Output of a DFT surrogate (not simulated directly).

Q: What does ML-DFT-r2SCAN give for a CoP/GaAs(001) Schottky junction?
A: The interfacial energy σ is 1.45 J/m^2.

Q: What does ML-DFT-r2SCAN give for a TaNi2Ga/InP(001) Schottky junction?
A: The interfacial energy σ is 0.52 J/m^2.

Q: What does ML-DFT-r2SCAN give for a HfRh3/AlGaN2(000-1) Schottky junction?
A: The interfacial energy σ is 1.57 J/m^2.

Q: What does ML-DFT-r2SCAN give for a Hf2Au/InAlP2(110) Schottky junction?
A: The interfacial energy σ is 0.18 J/m^2.

Q: What does ML-DFT-r2SCAN give for an Y3Si5/AlN(10-10) Schottky junction?
A: The interfacial energy σ is 1.46 J/m^2.

Task: estimate the ML-DFT-r2SCAN result for a NbIr3/F-terminated diamond(110) Schottky junction.
Answer: interfacial energy σ -1.91 J/m^2

Task: estimate the ML-DFT-r2SCAN result for a Pt3Si/ZnS(110) Schottky junction.
Answer: interfacial energy σ 1.14 J/m^2

Task: estimate the ML-DFT-r2SCAN result for a PtSn4/ZnO(000-1) Schottky junction.
Answer: interfacial energy σ 0.92 J/m^2

Q: What does ML-DFT-r2SCAN give for an ErGa3/GaN(000-1) Schottky junction?
A: The interfacial energy σ is 0.77 J/m^2.

Task: estimate the ML-DFT-r2SCAN result for WC on AlN(10-10).
Answer: interfacial energy σ 3.90 J/m^2

Q: What does ML-DFT-r2SCAN give for Mo3Si on Ge(001)?
A: The interfacial energy σ is 1.52 J/m^2.

Task: estimate the ML-DFT-r2SCAN result for a NbNi3/InP(001) Schottky junction.
Answer: interfacial energy σ 0.36 J/m^2

Task: estimate the ML-DFT-r2SCAN result for a Ta2Co/GaN(000-1) Schottky junction.
Answer: interfacial energy σ 0.99 J/m^2

Task: estimate the ML-DFT-r2SCAN result for Au3Zn on diamond(111).
Answer: interfacial energy σ 3.78 J/m^2

Q: What does ML-DFT-r2SCAN give for a Tb/GaN(0001) Schottky junction?
A: The interfacial energy σ is -2.89 J/m^2.

Q: What does ML-DFT-r2SCAN give for a ReB2/Ge(111) Schottky junction?
A: The interfacial energy σ is 2.53 J/m^2.

Q: What does ML-DFT-r2SCAN give for a Sb/H-terminated diamond(001) Schottky junction?
A: The interfacial energy σ is 0.66 J/m^2.

Q: What does ML-DFT-r2SCAN give for a RhSi/AlGaSb2(001) Schottky junction?
A: The interfacial energy σ is 0.84 J/m^2.

Task: estimate the ML-DFT-r2SCAN result for a NbRh/diamond(001) Schottky junction.
Answer: interfacial energy σ 3.80 J/m^2

Q: What does ML-DFT-r2SCAN give for a Zr2Si/InGaAs2(110) Schottky junction?
A: The interfacial energy σ is 0.27 J/m^2.

Q: What does ML-DFT-r2SCAN give for a NbH2/CdS(000-1) Schottky junction?
A: The interfacial energy σ is 0.19 J/m^2.

Q: What does ML-DFT-r2SCAN give for Ni4B3 on InAlP2(110)?
A: The interfacial energy σ is 1.13 J/m^2.

Q: What does ML-DFT-r2SCAN give for PtCoO2 on 3C-SiC(001)?
A: The interfacial energy σ is -2.74 J/m^2.

Task: estimate the ML-DFT-r2SCAN result for a LaIr2/H-terminated diamond(111) Schottky junction.
Answer: interfacial energy σ 0.39 J/m^2